A fitted model's guesses for known or invented materials:

At the ML-r²SCAN+SOC level, monoclinic BiAsO3 (C2/c, #15) shows a valence spin splitting of 0.00 meV.

According to ML-DFT-r2SCAN, Y5Zn2Al (I4/mcm) has an elastic constant (C12) of 34 GPa.

According to ML-DFT-r2SCAN, monoclinic CaPtAg6 (C2/m, #12) has a lowest plasma frequency of 5.28 eV.

At the ML-DFT-r2SCAN level, tetragonal Mg5Rh3 (I4/mcm, #140) shows an interband ε2 (5 eV) of 4.55.

According to ML-DFT-r2SCAN, orthorhombic BaZn4 (Cmcm, #63) has a states at Fermi level of 0.537 per eV per atom.

According to ML-DFT-r2SCAN, monoclinic Mg8SiAl2 (C2/m, #12) has a rms Fermi velocity of 8.7 ×10⁵ m/s.

At the ML-DFT-r2SCAN level, TmV6Sn6 (Amm2) (remark: 4f moments left out) shows a size of the spin polarisation at Fermi level of 0.1 %.

According to ML-DFT-HSE06, Y3Sc9Ga4Se24 (R3) has a predicted least direct gap with spin-orbit coupling of 1.90 eV.

At the ML-r²SCAN, against HSE06's band edges level, Ni on Cu's site in RbLiCuAlSnS5 (P2221) shows a defect's deepest level, from the nearer band edge of 0.89 eV.

According to ML-DFT-r2SCAN, hexagonal SrAc2O6 (P6_3/mcm, #193) (at 300 K) has an isochoric heat capacity of 2.15 MJ/(m³ K).

At the ML-DFT-HSE06 level, tetragonal SrAl2SnN4 (I-42m, #121) shows a predicted band gap with spin-orbit coupling of 2.96 eV.

According to ML-DFT-r2SCAN, tetragonal CaSc3Ti11As8 (I4/mmm, #139) has a volume of 17.4 Å³ per atom.

At the ML-DFT-r2SCAN level, tetragonal YSc4Pt5 (P4/mmm, #123) shows an interband ε2 (0.5 eV) of 36.1.

At the ML-DFT-r2SCAN level, Ca6TaFe5 (Immm) shows a formation energy with spin-orbit coupling of 0.16 eV/atom.

At the ML-DFT-r2SCAN level, tetragonal NbIr2Cu (I4/mmm, #139) shows a states at Fermi level with spin-orbit coupling of 0.560 per eV per atom.

According to ML-r²SCAN+rVV10, monoclinic KTl2BSe3 (P2_1/m, #11) (at 300 K) has a lattice thermal conductivity (c) of 0.334 W/(m K).

At the ML-r²SCAN, against HSE06's band edges level, Sr-site Tl (Tl(Sr)) in orthorhombic Sr3SnTe4 (Cmmm, #65) shows a defect's deepest level, from the nearer band edge of 0.60 eV.

At the ML-r²SCAN+rVV10 level, a P6/mmm LaCu2 (0001)/I4/mmm Gd2BiO2 (103) junction shows a shortest distance across of 2.21 Å.

According to ML-DFT-r2SCAN, Ba3In2Ga (P-3m1) has an interband ε2 (5 eV) of 3.93.

According to ML-DFT-r2SCAN, orthorhombic Mg2ScNi3SnRh (Imma, #74) has a width of hyperbolic range of 0.000 eV.

At the ML-DFT-HSE06 level, orthorhombic Sr2PdH4 (Pnma, #62) shows a predicted least direct gap of 2.74 eV.

According to ML-DFT-r2SCAN, monoclinic NiCu4Ga (C2/m, #12) has a spin polarisation of current of 26 %.

According to ML-DFT-r2SCAN, tetragonal Zn5Sb4 (I4/mmm, #139) has a cohesive energy of 1.90 eV/atom.

At the ML-DFT-r2SCAN level, tetragonal CuHg2InS4 (I-4, #82) shows a Young's modulus of 56 GPa.

At the ML-r²SCAN+SOC level, rhombohedral Sr3CaBr8 (R-3m, #166) shows a valence spin splitting coefficient α of 0.0000 eV Å.

According to ML-DFT-r2SCAN, tetragonal Li4Pt5Cu (P4/mmm, #123) has a colour CIELAB (L*) of 83.6.

According to ML-DFT-r2SCAN, tetragonal Ca2IrPt3Ge4 (P-4m2, #115) has an interband ε2 (1.25 eV) of 32.9.

At the ML-DFT-r2SCAN level, CrNi2Pt (I-4m2) shows an elastic constant (C33) of 285 GPa.

At the ML-r²SCAN+rVV10 shifted to the HSE06 gap level, orthorhombic NbF5 (Pnma, #62) shows a Abbe number of 55.2.

According to ML-r²SCAN+U shifted to the HSE06 gap, trigonal CuPuF6 (P-3m1, #164) has a refractive index at 589 nm (along c) of 1.64.

According to ML-DFT-r2SCAN, orthorhombic Na2PdO3 (Fddd, #70) has a Debye temperature of 536 K.

At the ML-r²SCAN+U+rVV10 level, monoclinic CoF3 (C2/m, #12) shows a predicted gap slope with log volume of 0.22 eV.